Estimates from a network trained on simulations for possibly hypothetical materials (not calculations):

Q: What does ML-HSE06+SOC give for a GaAs/GaAs1−xPx (x = 0.5625) heterostructure on InP(001) (remark: this method failed a lab check)?
A: The CBM of GaAs0.4375P0.5625 relative to GaAs is 0.24 eV.